Predictions of a model fitted to DFT.

At the ML-hybrid DFT (HSE06) level, the (01-12) surface of La7Mo7O30 in R-3 (from the bulk band edges) shows a valence band maximum below the vacuum level of 5.07 eV.